Estimates for ideal, clean interfaces

compound & functional & remark & ideal work of separation [J/m²] \\
\hline
In(101)/scheelite-type PbWO4(101) & ML-estimated r2SCAN+rVV10 & this method failed a lab check: a work of adhesion's change between two substrates & 0.4 \\
Cu(111)/aluminium diboride-type YB2(10−11) & ML-estimated r2SCAN+rVV10 & this method has passed no lab check, and failed one on pairs that react & 2.8 \\
rhombohedral GaF3(01-12)/rock-salt KI(100) & ML-estimated r2SCAN+rVV10 & - & 0.4 \\
hexagonal Mg(0001)/hexagonal MnTe(10-12) & ML-estimated r2SCAN+rVV10 & this method failed a lab check: work of separation & 0.8 \\
P63/mmc MnAs(10-11) on P6/mmm ScB2(11-20) & ML-estimated r2SCAN+rVV10 & - & 2.7 \\
P63mc PbI2(0001) [4H polytype] on F-43m GaAs(110) & ML-estimated r2SCAN+rVV10 & - & 0.2 \\
Fm-3m YN(100) on F-43m LiZnN(100) & ML-estimated r2SCAN+rVV10 & - & 2.1 \\
Pm-3m TiTc(110) on Cmcm Zr3AlN(001) & ML-estimated r2SCAN+rVV10 & - & 3.7 \\
trigonal Pr2O2S(01-11)/orthorhombic LiC(101) & ML-estimated r2SCAN+rVV10 & - & 0.9 \\
Pmmn Ag3Sn(021) on Im-3m Mo(110) & ML-estimated r2SCAN+rVV10 & - & 3 \\
SiO2(101) [P4_12_12]/cubic Rb2O(111) & ML-estimated r2SCAN+rVV10 & - & 1.2 \\
hexagonal MoC(10-10)/C15 ZrW2(110) & ML-estimated r2SCAN+rVV10 & - & 5.3 \\
bcc Ta(110)/stannite Cu2CdSnTe4(101) & ML-estimated r2SCAN+rVV10 & this method failed a lab check: work of separation & 2.6 \\
MoSi2-type TaNi2(001)/TiSi2(021) [Cmcm] & ML-estimated r2SCAN+rVV10 & - & 4.2 \\
B2 HoMg(100)/hexagonal Ti2InN(0001) & ML-estimated r2SCAN+rVV10 & - & 3.1 \\
tetragonal CuAu(001)/orthorhombic PdGe(011) & ML-estimated r2SCAN+rVV10 & - & 2.7 \\